Values estimated by a neural network for possibly hypothetical materials (not simulated directly)

With ML-DFT-r2SCAN, we obtain for Y₃RuRh₂ (Cmmm) a bare plasma frequency ωpl of 4.8 eV.
Calculations on a SrVO₃ contact on InAlAs₂(110) with ML-DFT-r2SCAN yield an interface energy E_int of -1.3 J m⁻².
With ML-r2SCAN+rVV10, we obtain for TaSbS (P1) a modulus of rigidity of 51 GPa.
Calculations on the Ag₃In(VO₄)₂ (111) surface (C2/m) with ML-DFT-r2SCAN yield an ionisation energy of 6.1 eV.
With ML-DFT-HSE06, we obtain for N substituting for O (N_{O}) in Li₂O₂ (C2/m) (remark: further charges may be stable) a donor level (+1/0) above Ev of 1.2 eV.
With ML-DFT-r2SCAN, we obtain for the Pt impurity in Al at T = 850 K a free energy of grain boundary segregation of -0.6 eV.
Calculations on the Mn₁₆ZrSi₁₅O₄₈ (111̄) surface (P1) with ML-DFT-r2SCAN yield a surface energy γ of 0.8 J m⁻².
Calculations on Sm2GeO4Te (Pbcm) with ML-GW (G₀W₀@r2SCAN) (remark: 4f levels left out) yield an estimated bandgap of 3.2 eV.